crystal	space group	theory	remark	result
tetragonal Sc9Ge2Te7	P-42m	ML-r2SCAN	-	incompressibility 64 GPa
rhombohedral barium nickel germanide (BaNi2Ge)	R-3m	ML-r2SCAN	-	predicted E_gap 0.00 eV
SrHfO3/Ba0.5Pb0.5Hf0.25Sn0.75O3 heterojunction, coherently strained to (001)-oriented Sr0.5Pb0.5HfO3	-	an ML model of a dielectric-dependent hybrid with spin–orbit coupling	this method failed a lab check	ΔEv (SrHfO3 relative to Ba0.5Pb0.5Hf0.25Sn0.75O3) -0.51 eV
triclinic TaCd2Ag4BiTe6S2	P-1	ML-r²SCAN+rVV10	-	average lattice thermal conductivity κL at 300 K without isotope scattering (Boltzmann transport equation, r2SCAN) 0.42 W/m·K